These calculated values have been blurred a little, so none is exact

[approximate HSE] alpha-Al2O3 (R-3c), C on Al's site next to a vacancy of Al: transition level ε(+/0) measured from the VBM = 1.12 eV
[approximate HSE] monoclinic ZrO2, chlorine substituting for oxygen next to nitrogen substituting for oxygen (remark: at or just beyond a band edge in HSE06): transition level ε(-/2-) measured from the VBM = 5.22 eV
[approximate HSE] low quartz (SiO2), hafnium substituting for silicon next to sulfur substituting for oxygen (remark: the host may rearrange around Hf_Si–S_O(+2)): transition level ε(2+/+) measured from the VBM = 1.23 eV
[approximate HSE] HfZrO4 (Pc), La on Zr's site next to Mg on Hf's site, an ordered alloy (remark: the host may rearrange around La_Zr–Mg_Hf(-1)): transition level ε(-/3-) measured from the VBM = 1.69 eV
[approximate HSE] HfO2 (Pca21), C on O's site: transition level ε(3+/2+) measured from the VBM = 3.2 eV
[approximate HSE] sinoite (Si2N2O), carbon substituting for nitrogen next to phosphorus substituting for silicon: transition level ε(+/0) measured from the VBM = 0.88 eV
[approximate HSE] C (Fd-3m), Mg on C's site next to O on C's site: transition level ε(0/-) measured from the VBM = 2.05 eV
[approximate HSE] 4H-SiC, oxygen substituting for carbon next to a carbon vacancy defect: transition level ε(4+/2+) measured from the VBM = 0.65 eV
[approximate HSE] diamond cubic Si (Fd-3m), C on Si's site next to C on Si's site: transition level ε(0/-) measured from the VBM = 0.29 eV